Rough figures, taken from calculations and perturbed at random

| compound | space group | case | method | result |
|---|---|---|---|---|
| 4H-SiC | - | V$_{C}$–V$_{C}$ pair | approximate HSE | binding energy E$_{b}$ for (V$_{C}$-V$_{C}$)[+2] from V$_{C}$[+1] + V$_{C}$[+1] (> 0 is attractive) 1.75 eV |
| monoclinic HfO2 | P21/c | Ba on Hf's site next to interstitial Cu | approximate HSE | binding energy E$_{b}$ for (Ba$_{Hf}$-Cu$_{i}$)[+1] from Ba$_{Hf}$[−1] + Cu$_{i}$[+2] (> 0 is attractive) 1.13 eV |